Neural-network predictions for possibly hypothetical materials (not first-principles results):

ML-r2SCAN run on BaZnGe2Pd9Pt3 (space group I-4m2) finished: absorptive part of the interband relative permittivity at 5 eV = 5.71
ML-r2SCAN run on Sr3Ca2Cu9Ni4 (space group Cmcm) finished: absorptive part of the interband relative permittivity at 5 eV = 3.89